Surrogate-model predictions

According to ML-r2SCAN+rVV10, P63/mmc Nb2GaC(10-10) on F-43m CdTe(100) (remark: this method failed a lab check: work of separation) has a work per unit area to separate the interface into two free surfaces of 0.9 J/m^2. At the ML-r2SCAN+rVV10 level, a NaCl-type ThGe(100)/trigonal SrMg2As2(10-11) stack (remark: this method failed a lab check: work of separation) shows a work per unit area to separate the interface into two free surfaces of 1.1 J/m^2. At the ML-r2SCAN+rVV10 level, a cubic HfW2(111)/hexagonal Ti2InN(0001) stack shows a work per unit area to separate the interface into two free surfaces of 6 J/m^2. According to ML-r2SCAN+rVV10, La(001) on top of Si-terminated Ti3SiC2(0001) (312 MAX type) (remark: this method has passed no lab check, and failed one on pairs that react) has a reversible work per unit area to separate the interface into two free surfaces of 3.1 J/m^2. At the ML-r2SCAN+rVV10 level, a rhombohedral Pt3Te4(0001)/trigonal ZrTe2(0001) stack shows a work per unit area to separate the interface into two free surfaces of 0.4 J/m^2. According to ML-r2SCAN+rVV10, a D03 Fe3Al(100)/cubic Pd13Te3(100) stack has a work per unit area to separate the interface into two free surfaces of 3.7 J/m^2. According to ML-r2SCAN+rVV10, a hexagonal Ta3AlC2(0001)/cubic Ir(111) stack has a work per unit area to separate the interface into two free surfaces of 6.4 J/m^2. At the ML-r2SCAN+rVV10 level, a hexagonal NbSi2(10-10)/cubic ZrRu(100) stack shows a work per unit area to separate the interface into two free surfaces of 4.9 J/m^2. According to ML-r2SCAN+rVV10, a bcc V(100)/tetragonal Ti4O5(001) stack has a work per unit area to separate the interface into two free surfaces of 2.8 J/m^2. According to ML-r2SCAN+rVV10, a fcc Co(111)/cubic ScPd3(111) stack has a work per unit area to separate the interface into two free surfaces of 3.4 J/m^2. At the ML-r2SCAN+rVV10 level, Cd(0001) on top of ZrO2-terminated BaZrO3(001) (cubic perovskite type) (remark: this method failed a lab check: a work of adhesion's change between two substrates) shows a reversible work per unit area to separate the interface into two free surfaces of 0.7 J/m^2. At the ML-r2SCAN+rVV10 level, Pm-3m YZn(100) on Pnnm Ti2Se(100) shows a work per unit area to separate the interface into two free surfaces of 2.9 J/m^2. At the ML-r2SCAN+rVV10 level, a tetragonal SnO(001)/cubic CoCr2O4(100) stack shows a work per unit area to separate the interface into two free surfaces of 0.9 J/m^2. According to ML-r2SCAN+rVV10, I4/mcm Zr2Ni(110) on Pm-3m ZrRu(111) has a work per unit area to separate the interface into two free surfaces of 4.3 J/m^2. According to ML-r2SCAN+rVV10, an orthorhombic ScGe2(010)/tetragonal Ir3Si(101) stack has a work per unit area to separate the interface into two free surfaces of 3.8 J/m^2. At the ML-r2SCAN+rVV10 level, a hexagonal Sc5Ge3(10-11)/fluorite-type PtIn2(111) stack shows a work per unit area to separate the interface into two free surfaces of 2 J/m^2. At the ML-r2SCAN+rVV10 level, a B2 PrMg(110)/bcc Na(110) stack shows a work per unit area to separate the interface into two free surfaces of 0.8 J/m^2. At the ML-r2SCAN+rVV10 level, an antiperovskite Ti3AlC(111)/CsCl-type HoHg(111) stack shows a work per unit area to separate the interface into two free surfaces of 2.9 J/m^2. According to ML-r2SCAN+rVV10, Sn(100) on top of HfSiO4(100) (zircon type) (remark: this method failed a lab check: a work of adhesion's change between two substrates) has a reversible work per unit area to separate the interface into two free surfaces of 0.5 J/m^2. According to ML-r2SCAN+rVV10, a fluorite-type NiSi2(110)/orthorhombic perovskite SrRuO3(100) stack has a work per unit area to separate the interface into two free surfaces of 2.8 J/m^2. At the ML-r2SCAN+rVV10 level, a fcc Cu(100)/tetragonal KInTe2(110) stack (remark: this method failed a lab check: work of separation) shows a work per unit area to separate the interface into two free surfaces of 1.4 J/m^2. At the ML-r2SCAN+rVV10 level, a monoclinic Ni3Sn4(100)/rhombohedral RbTmS2(0001) stack (remark: this method failed a lab check: work of separation) shows a work per unit area to separate the interface into two free surfaces of 0.4 J/m^2. At the ML-r2SCAN+rVV10 level, a pyrochlore Bi2Ir2O7(100)/orthorhombic Gd3NbO7(010) stack (remark: this method failed a lab check: work of separation) shows a work per unit area to separate the interface into two free surfaces of 1.6 J/m^2. According to ML-r2SCAN+rVV10, a monoclinic Ni3Sn4(20-1)/L10 NbIr(110) stack has a work per unit area to separate the interface into two free surfaces of 3.6 J/m^2.